# Values estimated by a neural network

| Formula | Symmetry | Method | ΔEf [eV/atom] |
|---|---|---|---|
| La₃BeAlS₇ | Pcca, No. 54 | ML-r²SCAN+rVV10 | -2.06 |